Surrogate-model predictions for known or invented materials (not simulated directly):

Within ML-r²SCAN, amorphous Si69Zr31 oxide (remark: a learned potential made the glass) is found to have a static dielectric constant of 6.93.